Machine-learning estimates.

Task: estimate the ML-r2SCAN+rVV10 result for In2ScPuTe4 in P2/m.
Answer: distance to the next conduction band of its spin 0.0 eV

Q: What does ML-r2SCAN+U give for orthorhombic MnNi3O4 in Cmmm?
A: The distance to the next conduction band of its spin is 0.3 eV.

Task: estimate the ML-r2SCAN result for Cs2PbIrF6 in I4/mmm.
Answer: distance to the next conduction band of its spin 0.7 eV

Q: What does ML-r2SCAN+U give for tetragonal FrLa4Mo7O27 in I41md?
A: The distance to the next conduction band of its spin is 0.2 eV.

Task: estimate the ML-r2SCAN+U+rVV10 result for cubic Cl6Fr2MoNa in Fm-3m.
Answer: distance to the next conduction band of its spin 0.2 eV

Q: What does ML-r2SCAN+rVV10 give for rhombohedral K4Np3S8Y in R-3m?
A: The distance to the next conduction band of its spin is 0.1 eV.

Task: estimate the ML-r2SCAN result for SrMnPF in P4/nmm.
Answer: distance to the next conduction band of its spin 0.0 eV

Task: estimate the ML-r2SCAN+U+rVV10 result for tetragonal Br4Cl12Cr2FeH3In2 in P4/nmm.
Answer: distance to the next conduction band of its spin 0.0 eV